Machine-learning estimates, not calculations

cubic boron arsenide (F-43m, no. 216), Sb_i migration, zinc-blende, charge state +3 by surrogate r2SCAN -> migration barrier 2.68 eV
cubic silicon carbide (F-43m, no. 216), tin–vacancy pair moving on the carbon sublattice, 3C, charge state -2 by estimated r2SCAN -> migration barrier 5.03 eV
silicon-I, oxygen-iron pair (O_i–Fe_i) by surrogate HSE06 -> binding energy (positive if they attract) (Fe_i(0) + O_i(0) → Fe_i–O_i(0)) 0.43 eV
monoclinic ordered Hf0.5Zr0.5O2 (Pc, no. 7), yttrium-bromine pair (Y_Zr–Br_O), ordered alloy by estimated HSE06 -> binding energy (positive if they attract) (Br_O(-1) + Y_Zr(-1) → Br_O–Y_Zr(-2)) 0.16 eV
sapphire (alumina), chlorine-bromine pair (Cl_O–Br_O) by estimated HSE06 (remark: shallow levels aren't counted) -> transition level above valence band (+3/+2) 0.02 eV
o-hafnium oxide (Pca21, no. 29), selenium-cadmium pair (Se_O–Cd_Hf) by ML-predicted HSE06 -> binding energy (positive if they attract) (Cd_Hf(-2) + Se_O(-1) → Cd_Hf–Se_O(-3)) 0.37 eV
beta-silicon nitride, hafnium-arsenic pair (Hf_Si–As_N) by ML-predicted HSE06 (remark: shallow levels aren't counted) -> transition level above valence band (+1/0) 1.4 eV
beta-gallium oxide (C2/m, no. 12), fluorine-vacancy pair (F_i–V_Ga) by ML-predicted HSE06 (remark: shallow levels aren't counted) -> transition level above valence band (-2/-4) 2.81 eV
wurtzite gallium nitride (P63mc, no. 186), potassium-fluorine pair (K_i–F_i) by ML-predicted HSE06 -> binding energy (positive if they attract) (F_i(0) + K_i(+1) → F_i–K_i(+1)) 0.48 eV
2H-tungsten diselenide (P63/mmc, no. 194), molybdenum-carbon pair (Mo_W–C_W) by ML-predicted HSE06 -> binding energy (positive if they attract) (Fermi level at the valence band's top) -0.02 eV
cubic gallium arsenide, vacancy-iron pair (V_As–Fe_Ga) by ML-predicted HSE06 -> binding energy (positive if they attract) (Fe_Ga(-1) + v_As(0) → Fe_Ga–v_As(-1)) 0.88 eV
bixbyite indium oxide, hydrogen-cadmium pair (H_i–Cd_In) by ML-predicted HSE06 (remark: shallow levels aren't counted) -> transition level above valence band (+1/0) 0.38 eV
low quartz (silica), gallium-carbon pair (Ga_O–C_O) by ML-HSE06 (remark: shallow levels aren't counted) -> transition level above valence band (-2/-3) 7.03 eV
h-boron nitride, interstitial vanadium atom neighboring a substitutional silver impurity at the boron site by surrogate HSE06 -> binding energy (positive if they attract) (Ag_B(-2) + vanadium_i(+1) → Ag_B–vanadium_i(-1)) 3.73 eV
α-SnO (P4/nmm), Re on Sn's site next to interstitial Li by ML-HSE06 -> binding energy (positive if they attract) (Re_Sn(+2) + Li_i(+1) → Re_Sn–Li_i(+3)) -0.4 eV
diamond-cubic germanium, tellurium-aluminum pair (Te_Ge–Al_Ge) by estimated HSE06 -> binding energy (positive if they attract) (Fermi level at mid-gap) 0.84 eV